Machine-learning estimates, not calculations

TiAl$_3$ (112)/Sc$_4$C$_3$ (110) | ML-estimated r2SCAN+rVV10 (remark: this method failed a lab check: work of separation) | ideal work of separation 1.91 J/m^2
Cu$_2$GeTe$_3$ (121)/LaRu$_2$ (111) | ML-estimated r2SCAN+rVV10 | ideal work of separation 2.54 J/m^2